Estimated by a model fitted to DFT

ML-predicted DFT (r2SCAN) gives the Y–vacancy pair moving on the C sublattice in 4H-carborundum (q = -2) a migration barrier of 4.1 eV.